Machine-learning estimates for possibly hypothetical materials.

SbO (space group C2/m); ML-r²SCAN; predicted bandgap energy: 0.00 eV
NaInS2(10-14)/LaBO3(101) interface; ML-r2SCAN+rVV10 with HSE06 band edges; valence band step from LaBO3 to NaInS2: 1.54 eV
Ca3(SO4)3·2H2O(100) surface (space group C2), from the bulk band edges; ML-r²SCAN; E_vac − E_VBM: 7.72 eV
germanium-arsenic-tellurium glass (13 at.% Ge, 30 at.% As and 57 at.% Te); ML-HSE (remark: a learned potential made the glass); predicted band gap excluding tail states: 1.36 eV
ZnCd2MgTe4(110) surface (space group I-4); an ML model of the study of adsorption in HSE06 (starting from r2SCAN's structures); E_ads of CO (HSE06): -0.40 eV
amorphous Ta63Ba24Al13 oxide; ML-r²SCAN (remark: a learned potential made the glass); DC dielectric constant: 15.2
β-Ga1.25Al0.75O3/β-Al0.5In0.25Ga1.25O3 heterojunction, strained to β-AlGaO3 (001); an ML model of a dielectric-dependent hybrid + spin-orbit coupling (remark: this method failed a lab check); valence band step from β-Al0.5In0.25Ga1.25O3 to β-Al0.75Ga1.25O3: -0.18 eV
WAlYO6(10-10) surface (space group P312); ML-r²SCAN; specific surface energy: 1.27 J m-2
ZrNi3/O-terminated diamond(001) interface; ML-r2SCAN with HSE06 band edges (remark: this method failed a lab check); ΦBn: 3.55 eV
Zn(0001) coating on C-terminated ζ-Fe2N-structured W2C(110); ML-r2SCAN+rVV10 (remark: this method failed a lab check); work of separation W_sep: 1.76 J m-2
Lu2O4 (space group C2/m), P at an interstitial site (P(i)); an ML model of the study of a defect (r2SCAN, against HSE06's band edges) (remark: further charges may be stable); E_f(defect) at EF = (EV + EC)/2 for the most favorable chemical potentials: 6.61 eV
monolayer PdSe2 on Ir(110); ML-r2SCAN+rVV10; unrelaxed W_sep: 3.27 J m-2
KYS2(0001)/Sr2Si(100) interface; ML-r2SCAN+rVV10 with HSE06 band edges; valence band step from Sr2Si to KYS2: -2.81 eV
Fe12Tb2P7(111) surface (space group Pmmm); ML-RPBE; E_ads of CO (RPBE): -1.91 eV
TlRb5S4 (space group Pmmn); ML-r2SCAN+rVV10; bulk modulus B0: 18.2 GPa
Sr(0001) on a Ti5Si3(10-10) substrate; ML-r2SCAN+rVV10 (remark: this method failed a lab check); work of separation W_sep: 1.89 J m-2
WB2/AlP(110) interface; ML-r²SCAN; specific interfacial energy: 1.79 J m-2
Be6TiHf2O12 (space group I41/acd); ML-r2SCAN, quasi-harmonic to first order; r2SCAN-calculated average linear thermal expansivity at T = 300 K: 3.9 10⁻⁶/K
Fe3W on an a-SiO2 substrate; ML-r²SCAN (remark: a learned potential made the glass); rigid work of separation: 1.64 J m-2
W8O23(O2) (space group P1); ML-HSE (remark: without LO-TO splitting); highest-frequency Γ mode without LO–TO splitting: 1162 1/cm
AlCa3Sr3N5 (space group I4/mmm); ML-HSE; predicted bandgap energy: 1.26 eV
R-3m TlSbTe2(0001) on P63/mmc V2AlC(0001); ML-r2SCAN+rVV10 (remark: this method failed a lab check); work of separation W_sep: 2.01 J m-2
GeHg3CdZn4Sn3O16 (space group P1); ML-GW (G0W0@r2SCAN); predicted bandgap energy: 2.17 eV
SrLiB9O15 (space group R3c), interstitial Sr (Sr(i)) diffusion, ion charge: 4, path: the easiest; ML-r2SCAN on a learned potential's paths; activation energy for migration: 2.05 eV
Dy2Se2Te(013) surface (space group Pnma); ML-r2SCAN+rVV10; specific surface energy: 0.71 J m-2
P3121 BeF2(10-11) on P4/nmm LaCuOS(001); ML-r2SCAN+rVV10 with HSE06 band edges; valence band step from LaCuOS to BeF2: -6.72 eV
GeC (space group P6_3mc); ML-HSE; total (electronic + ionic) dielectric constant: 10.3
Zr3MoC4 (space group R-3m); ML-r²SCAN; predicted bandgap energy: 0.00 eV
germanium-arsenic-antimony-selenium glass (36 at.% Ge, 20 at.% As, 5 at.% Sb and 39 at.% Se); ML-r2SCAN+rVV10 (remark: a learned potential made the glass); density: 4.81 g cm⁻³
Si-Al-Na-O glass (cation ratio Si:Al:Na = 54:38:8); ML-r2SCAN+rVV10 (remark: a learned potential made the glass); Young's modulus E: 78 GPa
manganese-titanium-silicon-boron glass (58 at.% Mn, 9 at.% Ti, 12 at.% Si and 21 at.% B); ML-r²SCAN (remark: a learned potential made the glass); density: 5.62 g cm⁻³
Si3Ge(112) [diamond structure (110)] on a CsS(101) substrate; ML-r2SCAN+rVV10 (remark: this method failed a lab check); work of separation W_sep: 0.77 J m-2